Estimated by a model fitted to DFT

Calculations on tetragonal TiAl (001) deposited on tetragonal ZnSnAs2 (110) with estimated r2SCAN+rVV10 (remark: this method failed a lab check: work of separation) yield a work of separation W_sep of 3.2 J/m2. With estimated r2SCAN+rVV10, we obtain for monoclinic Sr2Ru3O10 (10-1) deposited on tetragonal ZnSnP2 (100) (remark: this method failed a lab check: work of separation) a work of separation W_sep of 1.7 J/m2. With estimated r2SCAN+rVV10, we obtain for Amm2 La4O4Se3(100) on F-43m CuI(100) a work of separation W_sep of 0.5 J/m2. Calculations on I4/mcm Ta2B(101) on P-3m1 CaZn2P2(10-11) with estimated r2SCAN+rVV10 (remark: this method failed a lab check: work of separation) yield a work of separation W_sep of 2.7 J/m2. With estimated r2SCAN+rVV10, we obtain for Zr(0001) on C-ended WC(0001) (tungsten carbide structure) (remark: this method has passed no lab check, and failed one on pairs that react) a work of separation W_sep of 7.7 J/m2. Calculations on hexagonal NbN (10-10) deposited on orthorhombic HfSi2 (010) with estimated r2SCAN+rVV10 yield a work of separation W_sep of 3.1 J/m2. With estimated r2SCAN+rVV10, we obtain for tetragonal Sr4P2O (001) deposited on cubic SrF2 (111) a work of separation W_sep of 0.5 J/m2. Calculations on hexagonal NdGa2 (10-11) deposited on tetragonal PbTiO3 (100) with estimated r2SCAN+rVV10 (remark: this method failed a lab check: work of separation) yield a work of separation W_sep of 2.1 J/m2. Calculations on orthorhombic MoGe2 (101) deposited on cubic RbBr (100) with estimated r2SCAN+rVV10 (remark: this method failed a lab check: work of separation) yield a work of separation W_sep of 0.5 J/m2. With estimated r2SCAN+rVV10, we obtain for tetragonal Ba2Nb5O9 (001) deposited on cubic CdTe (100) (remark: this method failed a lab check: work of separation) a work of separation W_sep of 0.9 J/m2. Calculations on cubic YbHg (110) deposited on monoclinic Ta2Te3 (20-1) with estimated r2SCAN+rVV10 yield a work of separation W_sep of 1.3 J/m2. Calculations on cubic K2PdCl6 (110) deposited on cubic SrTiO3 (110) with estimated r2SCAN+rVV10 yield a work of separation W_sep of 0.5 J/m2. Calculations on TiSi2 (010) [Cmcm] deposited on cubic Sc2O3 (100) with estimated r2SCAN+rVV10 (remark: this method failed a lab check: work of separation) yield a work of separation W_sep of 1.4 J/m2. Calculations on orthorhombic InGaN2 (010) [wurtzite (10-10)] deposited on orthorhombic Sr2Sn (001) with estimated r2SCAN+rVV10 yield a work of separation W_sep of 1.8 J/m2. With estimated r2SCAN+rVV10, we obtain for TaN (11-20) [P-62m] deposited on cubic LaSe (100) a work of separation W_sep of 2.2 J/m2. Calculations on orthorhombic ZrSi (001) deposited on orthorhombic NiGe (011) with estimated r2SCAN+rVV10 yield a work of separation W_sep of 2.6 J/m2.